A fitted model's guesses for known or invented materials.

We ran ML-r²SCAN on HfN/4H-SiC(000-1) and found that its interfacial energy γ is 0.67 J/m2.
We ran ML-r2SCAN+rVV10 on amorphous In16.9Ga11.8Zn7.1W3.5O60.7 (remark: a learned potential made the glass) and found that its dens. is 6.30 g/cm³.
We ran ML-r²SCAN on Sc2PbN (space group I-42m) and found that its formation enthalpy is -1.27 eV per atom.
When Mo3Si/3C-SiC(110) is calculated with ML-r²SCAN, the interfacial energy γ is 2.66 J/m2.
When amorphous SiAsSbTeS (atomic ratio Si:As:Sb:Te:S = 17:36:21:8:18) is calculated with an ML model of a learned potential, the dens. is 4.21 g/cm³.
We ran ML-r2SCANh on La3Y3Ga10Ge2O28 (space group P-6m2) and found that its total (electronic + ionic) dielectric constant is 16.1.
When Sr2AgAl7 (space group P4mm) is calculated with ML-r2SCAN+rVV10, the formation enthalpy is -0.30 eV per atom.
When a Se vacancy defect in CuZn2GaSe4 (space group I-42m) is calculated with ML-DD-RSH-CAM (remark: further charges may be stable), the transition level ε(0/−) measured from the VBM is 2.25 eV.
We ran ML-r2SCAN+rVV10 on amorphous Al–Si–Sr–O–N (18.1 at.% Al, 17.6 at.% Si, 6.3 at.% Sr, 36.5 at.% O and 21.5 at.% N) (remark: a learned potential made the glass) and found that its Young's modulus is 131 GPa.
We ran ML-r²SCAN on TbMg6Al6Au (space group P4/mmm) and found that its bulk modulus B0 is 65 GPa.
When the Ba0.6Zr0.4O1.4/single-layer WS2 insulator-semiconductor interface is calculated with ML-r2SCAN with hybrid band edges (remark: a learned potential made the glass; this method failed a lab check), the conduction-band offset ΔEc (Ba0.6Zr0.4O1.4 relative to WS2) is 3.19 eV.
We ran ML-HSE06 on C4H6As4O4 (space group P-1) and found that its estimated band gap is 3.61 eV.
When amorphous Te24Ti9.3O66.7 is calculated with ML-r²SCAN (remark: a learned potential made the glass), the static relative permittivity εr is 24.1.
When a dilute Ir solute in Ga (space group I4/mmm) is calculated with ML-r²SCAN, the ΔH_sol (elemental solute reference) is -0.63 eV.
We ran ML-r2SCAN+rVV10 with HSE06 band edges on the single-layer PdSe2/MoSi2(110) interface (remark: this method failed a lab check) and found that its n-SBH is 0.83 eV.
When SrNb2O6 (space group C2/m) is calculated with ML-HSE06 (remark: without LO-TO splitting), the highest-frequency Γ mode without LO–TO splitting is 856 cm-1.